# Properties predicted by machine learning for real and hypothetical materials (not calculations)

ML-r2SCAN gives tungsten in aluminum at 800 K a grain-boundary segregation free energy ΔG<sub>seg</sub> of -0.35 eV.
ML-r2SCAN+rVV10 with HSE06 band edges predicts that V<sub>Se</sub> in SrCd<sub>3</sub>Se<sub>4</sub> (Pmn2<sub>1</sub>) (in the growth that favours it most) (remark: further charges may be stable) has an energy of defect formation with the Fermi level at the gap centre of 1.23 eV.
ML-r2SCAN with HSE06 band edges gives F<sub>S</sub> in La<sub>2</sub>SnS<sub>5</sub> (Pbam) (remark: further charges may be stable) a trap level E<sub>t</sub> − E<sub>v</sub> (+1/0) of 0.53 eV.
ML-r2SCAN+rVV10 gives Cu(001) on YTaO4(−111) (M′-fergusonite structure) (remark: this method failed a lab check) an interface separation energy of 0.90 J/m2.
ML-r2SCAN gives LiAgF<sub>4</sub> (C2/c) a m<sub>h</sub>* of 4.6 m_e.
ML-DD-r2SCANH with spin-orbit coupling predicts that RbSr<sub>4</sub>Al<sub>3</sub>(BO<sub>3</sub>)<sub>6</sub> (R-3) has an estimated electronic band gap of 8.61 eV.
ML-r2SCAN predicts that a (100)-oriented TiSe<sub>2</sub> surface (Fd-3m) has an electron work function of 5.61 eV.
ML-HSE06 predicts that LiScTe<sub>2</sub> (R-3m) has a high-frequency relative permittivity of 8.3.
ML-r2SCAN+rVV10 with HSE06 band edges predicts that the RuO<sub>2</sub>(110)–ML WSe<sub>2</sub> interface (remark: this method failed a lab check) has an electron barrier height of 1.63 eV.
an ML model of a dielectric-dependent hybrid with spin–orbit coupling gives the La<sub>0.5</sub>Bi<sub>0.5</sub>Ga<sub>0.5</sub>Sc<sub>0.5</sub>O<sub>3</sub>–KTa<sub>0.75</sub>Sb<sub>0.25</sub>O<sub>3</sub> heterointerface, pseudomorphic on SrTiO<sub>3</sub>(001) (remark: this method failed a lab check) a conduction band offset of KTa<sub>0.75</sub>Sb<sub>0.25</sub>O<sub>3</sub> with respect to La<sub>0.5</sub>Bi<sub>0.5</sub>Ga<sub>0.5</sub>Sc<sub>0.5</sub>O<sub>3</sub> of -0.92 eV.
ML-r2SCAN+rVV10 gives Sc<sub>7</sub>Se<sub>3</sub>S<sub>5</sub> (P31m) a shear modulus μ of 55 GPa.
ML-r2SCAN gives a (102)-oriented Na<sub>7</sub>Ca<sub>2</sub>Pd surface (P4/mmm) an E<sub>surf</sub> of 0.31 J/m2.
ML-r2SCAN+rVV10 gives C5H10Cl3MoO2 (P-1) a shear modulus μ of 6.5 GPa.
ML-HSE06 gives SrAg2SnS4 (I222) an estimated electronic band gap of 1.09 eV.
ML-r2SCAN predicts that Ca<sub>3</sub>Ag<sub>22</sub>Hg<sub>3</sub> (Immm) has a plasma frequency ω<sub>p</sub> of 5.23 eV.
ML-r2SCAN+rVV10 gives the C49-structured ZrSi<sub>2</sub>(111)–Sr(111) interface (remark: this method failed a lab check) an interface separation energy of 1.66 J/m2.